Please note that all values here are machine-learned estimates of the indicated method's results, not actual calculations or measurements. Some random noise has been added.

Surrogate r2SCAN puts the segregation energy (dopant energy at the best interface site minus that inside the semiconductor) for interstitial Cl located at the Si(110)/Mo₃Ga boundary (remark: an idealized interface) at -3.4 eV.
Checked the surrogate HSE06 binding energy of the complex (energy cost of separating the pair) for neutral pair from neutral constituents for a barium substitutional adjacent to a palladium substitutional in elemental silicon-I and got 2.05 eV.
For the defect in diamond-cubic Ge made by adding one Au atom in an interstitial position to the vacancy-dopant cluster AlV, the surrogate HSE06 interstitial detachment energy (cost of moving the added interstitial far from the cluster, all species neutral) is 4.2 eV.
In surrogate HSE06, the binding energy (positive if they attract) (between neutral defects) associated with B on Si's site next to interstitial Ag in diamond cubic Si (Fd-3m) is 1.10 eV.
Note that the surrogate HSE06 binding energy of the complex (isolated defects minus complex) for neutral pair from neutral constituents for a Si substitutional on O adjacent to a S substitutional on O in rhombohedral lanthanum aluminate (R-3c) is 1.06 eV.
Surrogate HSE06 | the Co<sub>i</sub>-Al<sub>i</sub> complex in Ge | binding energy (positive if they attract) (between neutral defects) | 1.2 eV
Surrogate r2SCAN predicts the relaxed work of separation for Fe(110) deposited over O at 7.8 atoms per nm² on MgSiN₂(100) (β-NaFeO2 type) (remark: not checked against measurements) to be 1.1 J/m2.
The surrogate r2SCAN functional places the dopant segregation energy (positive if the dopant prefers the semiconductor interior to every interface site) for one Al atom in an interstitial position where MnSi (FeSi type) meets SiGe(100) (remark: an idealized interface) at about -2.7 eV.
Here the relaxed work of separation (impurity left on the energetically preferred surface) for the Pt(001)/KCl(110) (rock salt type) interface after the addition of 1.2e15 atoms/cm² of P (remark: not checked against measurements) is given by surrogate r2SCAN as 0.0 J/m2.
Question: For interstitial Ti where ZrGa meets Si(110) (remark: an idealized interface), what is the solute segregation energy (energy with the dopant at its preferred interface site less that with it in the semiconductor) in surrogate r2SCAN? Answer: -1.65 eV.
Note on a vacancy with one Be and one Se on neighbouring lattice sites in diamond-cubic Ge (Fd-3m): vacancy-dopant cluster binding energy (amount by which the neutral cluster lies below all its isolated neutral parts) with surrogate HSE06 is 3.6 eV.
The short answer is that the surrogate HSE06 binding energy (positive if they attract) (between neutral defects) for a vacancy of W next to interstitial Zr in 2H-WS2 (P63/mmc) is 5.2 eV.
The surrogate r2SCAN+rVV10 value of the interfacial work of separation (both surfaces relaxed, impurity retained by the one that binds it more strongly) for Ru(0001) on TiO₂(110) (rutile structure) with 2.6e14 Al atoms per square centimetre between them (remark: this method failed a lab check: a work of adhesion's change between two substrates) is 1.9 J/m2.
For a system consisting of Au on Si's site next to interstitial Co in diamond cubic Si (Fd-3m), the surrogate HSE06 binding energy E_b for neutral defects (energy released on pairing) is 1.6 eV.
For a film of Ni(001) on Y₂SiO₅(-111) (X2 oxyorthosilicate type) with a sheet density of 6.6e14 S atoms per cm² at the interface (remark: this method failed a lab check: a work of adhesion's change between two substrates), the relaxed work of adhesion expected from surrogate r2SCAN+rVV10 is 0.5 J/m2.
